Surrogate-model predictions for known or invented materials.

Formula; Functional; Remark; Shift in threshold voltage [V]
a-SiO2/a-HfO2 interface with La–Cs oxide interlayer (cation ratio 75:25); ML-DFT-r2SCAN; "a learned potential made the glass; this method failed a lab check; the HfO2 is largely crystalline"; -0.960
amorphous SiO2/HfO2 with an oxide layer of 50% Ce and 50% W; ML-DFT-r2SCAN; "a learned potential made the glass; this method failed a lab check; the HfO2 is largely crystalline"; -0.474
a-SiO2/a-HfO2 interface with B–Bi oxide interlayer (cation ratio 75:25); ML-DFT-r2SCAN; "a learned potential made the glass; this method failed a lab check; the HfO2 is largely crystalline"; -0.454
a-SiO2/a-HfO2 interface with Rb–La oxide interlayer (cation ratio 75:25); ML-DFT-r2SCAN; "a learned potential made the glass; this method failed a lab check; the HfO2 is largely crystalline"; -1.813